(321) cubic InGa<sub>15</sub>N<sub>16</sub> surface (space group Im-3m, no. 229), from the bulk band edges by ML-DFT (r2SCAN) => ionization potential 5.4 eV
(100) tetragonal Mg<sub>5</sub>O<sub>3</sub>Se<sub>2</sub> surface (space group P-42m, no. 111), from the bulk band edges by ML-hybrid DFT (HSE06) => ionization potential 5.5 eV
(100) monoclinic Li<sub>4</sub>CaPbO<sub>4</sub> surface (space group P2<sub>1</sub>, no. 4), from the bulk band edges by ML-DFT (r2SCAN) => ionization potential 4.5 eV
CuSiO3 (space group R-3), (10-11) surface, from the bulk band edges by ML-hybrid DFT (HSE06) => ionization potential 7.9 eV
Sc2W4O15 (space group P-1), (010) surface, from the bulk band edges by ML-DFT (r2SCAN) => ionization potential 8.8 eV
Ba3Sr2O5 (space group Immm), (001) surface, from the bulk band edges by ML-DFT (r2SCAN) => ionization potential 3.1 eV
YGeCO3 (space group Amm2), (001) surface, from the bulk band edges by ML-DFT (r2SCAN) => ionization potential 6.0 eV
(011) orthorhombic K<sub>2</sub>NaGaN<sub>2</sub> surface (space group Ibam, no. 72), from the bulk band edges by ML-hybrid DFT (HSE06) => ionization potential 2.6 eV
Si3N4 (space group Fd-3m), (111) surface, from the bulk band edges by ML-DFT (r2SCAN) => ionization potential 6.1 eV
(100) monoclinic MgBe<sub>2</sub>F<sub>6</sub> surface (space group C2/c, no. 15), from the bulk band edges by ML-hybrid DFT (HSE06) => ionization potential 11.4 eV
(0001) rhombohedral NaYCl<sub>6</sub> surface (space group R-3, no. 148), from the bulk band edges by ML-DFT (r2SCAN) => ionization potential 8.4 eV
Ba3NiNb2O9 (space group P-3m1), (0001) surface, from the bulk band edges by ML-r2SCAN+U => ionization potential 4.7 eV
orthorhombic cadmium metatantalate (CdTa<sub>2</sub>O<sub>6</sub>) (space group Pmn2<sub>1</sub>, no. 31), (110) surface plane, from the bulk band edges by ML-hybrid DFT (HSE06) => ionization potential 7.9 eV
monoclinic hafnium titanate (HfTiO<sub>4</sub>) (space group P2<sub>1</sub>, no. 4), (100) surface plane, from the bulk band edges by ML-hybrid DFT (HSE06) => ionization potential 8.7 eV
Mg3BeSe4 (space group P-43m), (100) surface, from the bulk band edges by ML-DFT (r2SCAN) => ionization potential 6.4 eV
(011) monoclinic C<sub>7</sub>H<sub>5</sub>MnNO<sub>5</sub> surface (space group P2<sub>1</sub>/c, no. 14), from the bulk band edges by ML-DFT (r2SCAN) => ionization potential 5.1 eV
(311) monoclinic Ba<sub>4</sub>RuH<sub>10</sub> surface (space group C2/m, no. 12), from the bulk band edges by ML-DFT (r2SCAN) => ionization potential 3.5 eV
Ba3Na5YMo2O13 (space group R-3c), (10-11) surface, from the bulk band edges by ML-DFT (r2SCAN) => ionization potential 4.6 eV
(010) orthorhombic Ba<sub>4</sub>(CN<sub>2</sub>)N<sub>2</sub> surface (space group Pnma, no. 62), from the bulk band edges by ML-hybrid DFT (HSE06) => ionization potential 2.2 eV
(01-2) triclinic Zn<sub>7</sub>CuNi<sub>8</sub>Ag<sub>16</sub>F<sub>48</sub> surface (space group P-1, no. 2), from the bulk band edges by ML-hybrid DFT (HSE06) => ionization potential 7.4 eV
(102) tetragonal Na<sub>2</sub>MgSnSe<sub>4</sub> surface (space group I-42m, no. 121), from the bulk band edges by ML-DFT (r2SCAN) => ionization potential 5.5 eV
(001) triclinic Cu<sub>3</sub>GeSi<sub>2</sub>O<sub>9</sub> surface (space group P-1, no. 2), from the bulk band edges by ML-DFT (r2SCAN) => ionization potential 7.0 eV
(010) orthorhombic SrNdGaO<sub>4</sub> surface (space group Pna2<sub>1</sub>, no. 33), from the bulk band edges by ML-hybrid DFT (HSE06) (remark: 4f levels left out) => ionization potential 6.1 eV
(01-13) trigonal Ac<sub>2</sub>H<sub>2</sub>SeS surface (space group P-3m1, no. 164), from the bulk band edges by ML-r2SCAN+rVV10 => ionization potential 5.1 eV